Surrogate-model predictions

According to ML-r2SCAN+rVV10, Nb₃Ge(111) (Pm3̄n) on InSe(0001) (R3m) (remark: this method failed a lab check: work of separation) has an ideal work of separation of 2.02 J m⁻².
At the ML-r2SCAN+rVV10 level, LiPd(101̄1) (P6̄m2) on AgAlS₂(103) (I4̄2d) (remark: this method failed a lab check: work of separation) shows an ideal work of separation of 1.79 J m⁻².
According to ML-r2SCAN+rVV10, Pnnm NiSb2(010) on Cmcm ScGe2(010) has an ideal work of separation of 1.76 J m⁻².
At the ML-r2SCAN+rVV10 level, FeS₂(100) (Pa3̄) on La₂Si₂O₇(011) (P2₁/c) shows an ideal work of separation of 0.44 J m⁻².
According to ML-r2SCAN+rVV10, P63/mmc Lu(10-11) on Fm-3m MgO(100) (remark: this method failed a lab check: work of separation) has an ideal work of separation of 0.93 J m⁻².
According to ML-r2SCAN+rVV10, Pt(110) (Fm3̄m) on Mn₂Au(001) (I4/mmm) has an ideal work of separation of 4.9 J m⁻².
According to ML-r2SCAN+rVV10, PrB₆(111) (Pm3̄m) on CaI₂(0001) (P3̄m1) (remark: this method failed a lab check: work of separation) has an ideal work of separation of 0.24 J m⁻².
At the ML-r2SCAN+rVV10 level, Hf₃Si₂(110) (P4/mbm) on MgTi₂O₅(001) (Cmcm) (remark: this method failed a lab check: work of separation) shows an ideal work of separation of 3.1 J m⁻².